Estimates for ideal, clean interfaces

Task: estimate the ML-predicted r²SCAN+rVV10 result for SiO2(110) (I-42d) with a V3Sb(110) (Pm-3n) overlayer (remark: this method failed a lab check: work of separation).
Answer: work of separation 2.8 J/m2

Q: What does ML-predicted r²SCAN+rVV10 give for P4/mmm FePt(001) on Pm-3m ScRh3(100)?
A: The work of separation is 6 J/m2.

Q: What does ML-predicted r²SCAN+rVV10 give for LaCuOSe(102) (P4/nmm) with a NaRhO2(10-14) (R-3m) overlayer?
A: The work of separation is 1 J/m2.

Q: What does ML-predicted r²SCAN+rVV10 give for CuInTe2(110) (I-42d) with a K2S(110) (Fm-3m) overlayer?
A: The work of separation is 0.6 J/m2.

Q: What does ML-predicted r²SCAN+rVV10 give for Mg3Sb2(10-11) (P-3m1) with a Bi(0001) (R-3m) overlayer (remark: this method failed a lab check: work of separation)?
A: The work of separation is 0.5 J/m2.

Task: estimate the ML-predicted r²SCAN+rVV10 result for P63/mmc Tm(0001) on R-3m MgB9N(0001) (remark: this method failed a lab check: work of separation).
Answer: work of separation 3 J/m2

Task: estimate the ML-predicted r²SCAN+rVV10 result for Te2SO7(010) (Pmn21) with a Nb3B4(001) (Immm) overlayer (remark: this method failed a lab check: work of separation).
Answer: work of separation 1 J/m2

Task: estimate the ML-predicted r²SCAN+rVV10 result for CdSe(11-20) (P63mc) with a Nb(110) (Im-3m) overlayer (remark: this method failed a lab check: work of separation).
Answer: work of separation 2.1 J/m2

Task: estimate the ML-predicted r²SCAN+rVV10 result for CoSi(111) (P213) with a Mg(10-10) (P63/mmc) overlayer.
Answer: work of separation 2.7 J/m2

Q: What does ML-predicted r²SCAN+rVV10 give for Fd-3m HfMo2(110) on Pm-3m Rb3AuO(110) (remark: this method failed a lab check: work of separation)?
A: The work of separation is 1.9 J/m2.

Task: estimate the ML-predicted r²SCAN+rVV10 result for BeO2H2(011) (P212121) with a CaMg2Sb2(10-11) (P-3m1) overlayer.
Answer: work of separation 0.6 J/m2

Task: estimate the ML-predicted r²SCAN+rVV10 result for ZrB2(10-11) (P6/mmm) with a LaH2(110) (Fm-3m) overlayer.
Answer: work of separation 1.5 J/m2

Task: estimate the ML-predicted r²SCAN+rVV10 result for Ti3InN(111) (Pm-3m) with a Cu(111) (Fm-3m) overlayer.
Answer: work of separation 3.4 J/m2

Q: What does ML-predicted r²SCAN+rVV10 give for CeO2(110) (Fm-3m) with a ZrW2(100) (Fd-3m) overlayer (remark: this method failed a lab check: work of separation)?
A: The work of separation is 2.8 J/m2.

Task: estimate the ML-predicted r²SCAN+rVV10 result for BaTiO3(010) (Amm2) with a Hf5Ge3(10-10) (P63/mcm) overlayer (remark: this method failed a lab check: work of separation).
Answer: work of separation 2.5 J/m2

Task: estimate the ML-predicted r²SCAN+rVV10 result for the Zr(0001)/W5Si3(101) interface (remark: this method has passed no lab check, and failed one on pairs that react).
Answer: work of separation 4.5 J/m2

Task: estimate the ML-predicted r²SCAN+rVV10 result for RuSb2(110) (Pnnm) with an YF3(010) (Pnma) overlayer.
Answer: work of separation 0.3 J/m2

Q: What does ML-predicted r²SCAN+rVV10 give for Al2O3(0001) (R-3c) with a TiH2(101) (I4/mmm) overlayer (remark: this method failed a lab check: work of separation)?
A: The work of separation is 0.8 J/m2.

Q: What does ML-predicted r²SCAN+rVV10 give for the Zn(0001)/B-ended TiB2(0001) interface (remark: this method has passed no lab check, and failed one on pairs that react)?
A: The work of separation is 2.5 J/m2.

Q: What does ML-predicted r²SCAN+rVV10 give for the Fe(110)/BaO(001) interface (remark: this method failed a lab check: a work of adhesion's change between two substrates)?
A: The work of separation is 0.9 J/m2.

Task: estimate the ML-predicted r²SCAN+rVV10 result for ZrGeO4(112) (I41/a) with a ZrO2(101) (P42/nmc) overlayer.
Answer: work of separation 2.9 J/m2

Task: estimate the ML-predicted r²SCAN+rVV10 result for Pb3O4(100) (Pbam) with a MgCu2(110) (Fd-3m) overlayer (remark: this method failed a lab check: work of separation).
Answer: work of separation 2.4 J/m2

Task: estimate the ML-predicted r²SCAN+rVV10 result for P-6m2 MoC(10-10) on I-43d Y2C3(100).
Answer: work of separation 3 J/m2

Q: What does ML-predicted r²SCAN+rVV10 give for TiN(100) (Fm-3m) with an YAg(110) (Pm-3m) overlayer?
A: The work of separation is 1.8 J/m2.

Task: estimate the ML-predicted r²SCAN+rVV10 result for Co2MnGe(110) (Fm-3m) with a ZrN(100) (Fm-3m) overlayer.
Answer: work of separation 2.7 J/m2

Q: What does ML-predicted r²SCAN+rVV10 give for Fm-3m Au(111) on Cmcm HfSi2(010)?
A: The work of separation is 3.1 J/m2.

Q: What does ML-predicted r²SCAN+rVV10 give for Pt(100) (Fm-3m) with a ZrSi(010) (Cmcm) overlayer?
A: The work of separation is 5.1 J/m2.

Task: estimate the ML-predicted r²SCAN+rVV10 result for HoHg(100) (Pm-3m) with a TaB(010) (Cmcm) overlayer.
Answer: work of separation 3.8 J/m2

Q: What does ML-predicted r²SCAN+rVV10 give for C2/m NbTe2(20-1) on Cmc21 Zn2PN3(100) (remark: this method failed a lab check: work of separation)?
A: The work of separation is 0.5 J/m2.

Q: What does ML-predicted r²SCAN+rVV10 give for TaC(100) (Fm-3m) with a La(0001) (P63/mmc) overlayer?
A: The work of separation is 2.5 J/m2.

Task: estimate the ML-predicted r²SCAN+rVV10 result for Ni(111) on Nb2C(0001) (anti-CdI2 structure) (remark: this method has passed no lab check, and failed one on pairs that react).
Answer: work of separation 5.3 J/m2

Task: estimate the ML-predicted r²SCAN+rVV10 result for P4/mmm MnIr(101) on P-3m1 CaMg2Sb2(0001) (remark: this method failed a lab check: work of separation).
Answer: work of separation 1.8 J/m2